A machine-learned model estimated all of the following values to approximate the stated functional; they are not calculations or measurements. Some random noise has been added.

If you need the segregation energy (final minus initial energy as the dopant leaves the semiconductor interior for the best interface site) for the Ti₅Ge₃/Ge(100) interface with the Cl interstitial (remark: an idealized interface), surrogate DFT (r2SCAN) gives -1.8 eV.
Next is the TiN(001)-on-SiO₂(001) (α-cristobalite type) interface carrying 10.4 O atoms per square nanometre (remark: this method failed a lab check: a work of adhesion's change between two substrates), where surrogate r2SCAN+rVV10 puts the relaxed work of separation at 2.2 J/m^2.
Entry for Li at an interstitial site trapped by a dopant-vacancy complex of composition C2V in diamond cubic Si (Fd-3m, No. 227): surrogate hybrid DFT (HSE06) interstitial detachment energy (cost of moving the added interstitial far from the cluster, all species neutral) = 3.1 eV.
In surrogate hybrid DFT (HSE06), the Eb for neutral defects (energy cost of separating the pair) associated with the lanthanum-zinc pair (La_Ge–Zn_i) in rutile GeO2 is 4.0 eV.
With surrogate hybrid DFT (HSE06), the binding energy (positive if they attract) (between neutral defects) for As on Si's site next to Ni on Si's site in zinc-blende SiGe (F-43m, an ordered alloy) is 1.5 eV.
The value we adopt for the surrogate hybrid DFT (HSE06) binding energy of the complex (neutral pair from neutral constituents, positive means attraction) of the Al_Si–S_Ge complex in zincblende Si0.5Ge0.5 (F-43m, No. 216, chemically ordered alloy) is 1.7 eV.
With surrogate hybrid DFT (HSE06), the binding energy E$_{b}$ (positive = bound) for neutral defects for interstitial Ti next to interstitial vanadium in bixbyite In2O3 (Ia-3) is 0.41 eV.
